The (130) surface plane of IrZr₃N (space group Cmcm, No. 63) was studied in an ML model of the study of adsorption in HSE06 (starting from r2SCAN's structures), where its adsorption energy E_ads of H at the HSE06 level equals -1.27 eV.
a film of TiAl(101) on B₂O₃(01−11) (trigonal boria type) was studied in ML-r2SCAN+rVV10 with HSE06 band edges, where its n-type SBH equals 3.05 eV.
Within ML-r2SCAN, AgCu₅Pd₄ (space group P4/nmm, No. 129) is found to have a shear modulus of 49 GPa.
the K₂O(111) (Fm-3m)/CdTe(111)B (F-43m) heterointerface was studied in ML-r2SCAN+rVV10 with HSE06 band edges, where its valence band offset E_v(film) − E_v(substrate) equals 0.17 eV.